Machine-learning estimates, not calculations

[ML-estimated r2SCAN+rVV10] Sb(0001) on Mg-ended MgB2(0001) (aluminium diboride structure) (remark: this method has passed no lab check, and failed one on pairs that react): work of separation (WoS) = 0.93 J/m2